Li4PbI6 (Pbam)
functional: ML-r2SCAN shifted to the HSE06 gap + spin-orbit coupling
lowest photon energy with direct absorption coefficient α_dir ≥ 1 μm⁻¹: 3.10 eV

Li7CaGdSO5 (P1)
functional: ML-r2SCAN shifted to the HSE06 gap
lowest photon energy with direct absorption coefficient α_dir ≥ 1 μm⁻¹: 5.32 eV

CaReO4Br (C2/m)
functional: ML-r2SCAN shifted to the HSE06 gap
lowest photon energy with direct absorption coefficient α_dir ≥ 1 μm⁻¹: 3.60 eV

GeBiNpO6 (P42nm)
functional: ML-r2SCAN shifted to the HSE06 gap
lowest photon energy with direct absorption coefficient α_dir ≥ 1 μm⁻¹: 2.96 eV

SnNbF7 (P21/m)
functional: ML-r2SCAN shifted to the HSE06 gap
lowest photon energy with direct absorption coefficient α_dir ≥ 1 μm⁻¹: 4.73 eV

Sr6Sn2NCl (Cc)
functional: ML-r2SCAN+rVV10 shifted to the HSE06 gap
lowest photon energy with direct absorption coefficient α_dir ≥ 1 μm⁻¹: 0.80 eV

K6Na4Cd4Fe6Cl35 (Cmc21)
functional: ML-r2SCAN+U shifted to the HSE06 gap
lowest photon energy with direct absorption coefficient α_dir ≥ 1 μm⁻¹: 2.36 eV

CsInSnCl6 (P312)
functional: ML-r2SCAN+rVV10 shifted to the HSE06 gap
lowest photon energy with direct absorption coefficient α_dir ≥ 1 μm⁻¹: 4.08 eV

Ba2AlH7 (C2/c)
functional: ML-r2SCAN shifted to the HSE06 gap
lowest photon energy with direct absorption coefficient α_dir ≥ 1 μm⁻¹: 4.30 eV

K3PaSn2O6 (P-3m1)
functional: ML-r2SCAN shifted to the HSE06 gap
lowest photon energy with direct absorption coefficient α_dir ≥ 1 μm⁻¹: 3.74 eV

Bi2InS4F (C2/m)
functional: ML-r2SCAN shifted to the HSE06 gap
lowest photon energy with direct absorption coefficient α_dir ≥ 1 μm⁻¹: 2.56 eV

C12H9Cl2N3O4 (P-1)
functional: ML-r2SCAN+rVV10 shifted to the HSE06 gap
lowest photon energy with direct absorption coefficient α_dir ≥ 1 μm⁻¹: 3.30 eV

NaSmMnSe3 (Cmcm)
functional: ML-r2SCAN+rVV10 shifted to the HSE06 gap
lowest photon energy with direct absorption coefficient α_dir ≥ 1 μm⁻¹: 2.95 eV

Rb3La2ScS6 (C2/m)
functional: ML-r2SCAN+rVV10 shifted to the HSE06 gap
lowest photon energy with direct absorption coefficient α_dir ≥ 1 μm⁻¹: 3.61 eV

BaCoO3 (C2)
functional: ML-r2SCAN+U shifted to the HSE06 gap
lowest photon energy with direct absorption coefficient α_dir ≥ 1 μm⁻¹: 2.59 eV

CHAgO2 (Pccn)
functional: ML-r2SCAN+rVV10 shifted to the HSE06 gap
lowest photon energy with direct absorption coefficient α_dir ≥ 1 μm⁻¹: 4.50 eV

Sr6LaYIr2O12 (Pmn21)
functional: ML-r2SCAN shifted to the HSE06 gap
lowest photon energy with direct absorption coefficient α_dir ≥ 1 μm⁻¹: 3.33 eV

Tl2VCl5F (P-1)
functional: ML-r2SCAN+U+rVV10 shifted to the HSE06 gap
lowest photon energy with direct absorption coefficient α_dir ≥ 1 μm⁻¹: 2.48 eV

Ge2H6ScBr3Te (Pbcm)
functional: ML-r2SCAN+rVV10 shifted to the HSE06 gap
lowest photon energy with direct absorption coefficient α_dir ≥ 1 μm⁻¹: 3.27 eV

Rb2ReH9 (P-62m)
functional: ML-r2SCAN shifted to the HSE06 gap
lowest photon energy with direct absorption coefficient α_dir ≥ 1 μm⁻¹: 6.50 eV

Cs3K2ReO6 (C2/m)
functional: ML-r2SCAN shifted to the HSE06 gap
lowest photon energy with direct absorption coefficient α_dir ≥ 1 μm⁻¹: 3.84 eV

SrMn3S4 (P2/c)
functional: ML-r2SCAN shifted to the HSE06 gap
lowest photon energy with direct absorption coefficient α_dir ≥ 1 μm⁻¹: 3.26 eV

olivine-type LiScSiO4
functional: ML-r2SCAN+U shifted to the HSE06 gap
lowest photon energy with direct absorption coefficient α_dir ≥ 1 μm⁻¹: 6.86 eV

MgCd2Sb6 (F222)
functional: ML-r2SCAN+rVV10 shifted to the HSE06 gap
lowest photon energy with direct absorption coefficient α_dir ≥ 1 μm⁻¹: 1.09 eV